Output of a DFT surrogate for real and hypothetical materials (not simulated directly).

When LiNWO₆ (space group R3) is calculated with ML-DFT-r2SCAN (remark: without LO-TO splitting), the top optical phonon is 1267 cm-1.

We ran ML-DFT-r2SCAN on Y4MoGa12 (space group Im-3m) (remark: without LO-TO splitting) and found that its top optical phonon is 229 cm-1.